ML estimates for materials that may not exist (not first-principles results).

Fe<sub>6</sub>Al<sub>6</sub>C in Fd-3m, neutral vacant C site, in the carbon-rich limit by ML-r²SCAN -> formation energy without structural relaxation 1.09 eV
In<sub>5</sub>RhBa<sub>3</sub> in P-62m, neutral vacant Rh site, in the rhodium-rich limit by ML-r²SCAN -> formation energy without structural relaxation 1.21 eV
Sn<sub>7</sub>Ge<sub>3</sub> in P-1, neutral vacant Ge site, in the germanium-rich limit by ML-r²SCAN -> formation energy without structural relaxation 2.08 eV
Ir<sub>3</sub>Pb<sub>5</sub>O<sub>12</sub> in P-62m, neutral vacant O site, in the oxygen-rich limit by ML-r²SCAN -> formation energy without structural relaxation 2.59 eV
Ra2GaGeN in P21/m, neutral N vacancy, N-rich by ML-r²SCAN -> formation energy without structural relaxation 2.06 eV
In3NiSi3 in C2/m, neutral In vacancy, In-rich by ML-r²SCAN -> formation energy without structural relaxation 0.99 eV
Zn<sub>3</sub>Te<sub>2</sub>S in P2<sub>1</sub>, neutral vacant Te site, in the tellurium-rich limit by ML-r²SCAN -> formation energy without structural relaxation 4.18 eV
AlPd<sub>3</sub>Sc<sub>4</sub> in R-3m, neutral vacant Sc site, in the scandium-rich limit by ML-r²SCAN -> formation energy without structural relaxation 2.45 eV
MgBiF<sub>3</sub> in Pbcm, neutral vacant F site, in the fluorine-rich limit by ML-r²SCAN -> formation energy without structural relaxation 5.7 eV
In2TeSe4 in I4/m, neutral In vacancy, In-rich by ML-r2SCAN+rVV10 -> formation energy without structural relaxation 4.57 eV
Co<sub>2</sub>ScSb in Fm-3m, neutral vacant Co site, in the cobalt-rich limit by ML-r²SCAN -> formation energy without structural relaxation 0.75 eV
In<sub>4</sub>YN<sub>5</sub> in Pmn2<sub>1</sub>, neutral vacant Y site, in the yttrium-rich limit by ML-r²SCAN -> formation energy without structural relaxation 11.1 eV
SrV2LaPt in P4/mmm, neutral Pt vacancy, Pt-rich by ML-r²SCAN -> formation energy without structural relaxation 4.12 eV
NbCo2B in P21/c, neutral Co vacancy, Co-rich by ML-r²SCAN -> formation energy without structural relaxation 2.15 eV
IrCa<sub>4</sub>O<sub>6</sub> in R-3c, neutral vacant O site, in the oxygen-rich limit by ML-r²SCAN -> formation energy without structural relaxation 4.81 eV
zincblende MgTe, neutral vacant Mg site, in the magnesium-rich limit by ML-r²SCAN -> formation energy without structural relaxation 4.67 eV